Crystal & Method & Remark & Mean coordination \\
\hline
glassy Te$_{41}$Sb$_{34}$Ge$_{17}$La$_{8}$ & ML-r2SCAN+rVV10 & a learned potential made the glass & 3 \\
glassy Te$_{66}$P$_{17}$As$_{17}$ & ML-r2SCAN+rVV10 & a learned potential made the glass & 2 \\
amorphous Si46B54 at 1.981 g/cm³ & ML-r2SCAN+rVV10 & a learned potential made the glass; the potential biases the coordination & 5 \\
amorphous Sb31Hf7Se50Mg12 & ML-r2SCAN+rVV10 & a learned potential made the glass & 3 \\